| Compound | Space group | Case | Functional | Remark | Result |
|---|---|---|---|---|---|
| 1L antimonene in contact with Pt(110) | - | - | ML-r2SCAN+rVV10 with HSE06 band edges | this method failed a lab check | electron barrier 1.0 eV |
| Ti10C9Sb2 | P-3m1 | (01-12) surface | ML-RPBE | - | adsorption energy of CH3 by RPBE 0.4 eV |
| Rb2TiTe2Se | P-1 | - | ML-r2SCAN+rVV10 | - | electron effective mass 4 electron masses |
| Ta₂Ti₁₀AlZn₂ | Pccm | - | ML-r2SCAN meta-GGA | - | estimated band gap 0.0 eV |
| BaHg₂O₂ | R3̄m | - | ML-r2SCAN meta-GGA | - | formation energy -1.3 eV per atom |
| Sr₇MnFe₂Bi₇O₃₃ | P1̄ | (101) surface plane | ML-r2SCAN meta-GGA | - | surface energy 0.7 J/m² |
| amorphous Sb55Sn22Hf15Zn8 oxide | - | - | ML-r2SCAN meta-GGA | a learned potential made the glass | static dielectric constant 15 |
| In₅As₃S₃ | Cm | - | ML-r2SCAN+rVV10 | - | electron effective mass 0.11 electron masses |
| K2PbBi2O6 | C2/m | - | ML-HSE06 hybrid DFT | - | estimated band gap 2.4 eV |
| CsRb₂BO₃ | I4̄2d | - | ML-HSE06 hybrid DFT | - | electronic permittivity 2.6 |
| Pd3Sn on Si(110) | - | - | ML-r2SCAN with HSE06 band edges | this method failed a lab check | electron barrier 0.6 eV |
| Cs₅PO | Immm | - | ML-r2SCAN+rVV10 | - | electron effective mass 0.3 electron masses |
| CuMg₂O₃ | P2₁/c | (100) surface plane, from the bulk band edges | ML-r2SCAN+U | - | ionization energy 4.7 eV |
| GdLuSiSe₂O₁₀ | P1̄ | Lu hopping between interstitial positions, ion charge: 2, path: the easiest | ML-HSE06 on a learned potential's paths | - | migration barrier 1.4 eV |
| Al₂ZnGa₂P₄S | P3m1 | (112̄0) surface plane, from the bulk band edges | ML-r2SCAN meta-GGA | - | ionization energy 5.6 eV |
| interface of β-Al₀.₅In₀.₂₅Ga₁.₂₅O₃ with β-AlGaO₃, pseudomorphic on β-Sc₀.₇₅In₁.₂₅O₃(2̄01) | - | - | an ML model of a dielectric-dependent hybrid with spin–orbit coupling | this method failed a lab check | electron barrier from the first layer into the second 0.5 eV |
| tetragonal MoO₂(001)/cubic InAs(111)A interface | - | - | ML-r2SCAN+rVV10 | this method failed a lab check | work of separation 1.1 J/m² |
| Sc₂Ni₃Si | P6₃/mmc | - | ML-r2SCAN meta-GGA | - | bulk modulus 153 GPa |
| cubic AlSb(110) with an orthorhombic AlInN₂(010) [wurtzite (10-10)] overlayer | - | - | ML-r2SCAN+rVV10 with HSE06 band edges | - | valence offset (film less substrate) -1.5 eV |
| amorphous Fe₄₅Co₂₅Ta₅B₂₅ (at.%) | - | - | ML-r2SCAN meta-GGA | a learned potential made the glass | density 8.4 g/cm³ |
| Li4WO5 | C2/c | O vacancy | ML-HSE06 hybrid DFT | further charges may be stable | transition level above valence band (0/-1) 4.5 eV |
| PdTeO4 | C2/c | (11-1) surface, from the bulk band edges | ML-r2SCAN meta-GGA | - | ionization energy 6.7 eV |
| FeRuPd₂ | I4/mmm | - | ML-r2SCAN meta-GGA | - | shear modulus 85 GPa |
| Lu3Be2Al2Co5 | Cm | - | ML-r2SCAN meta-GGA | - | formation energy -0.3 eV per atom |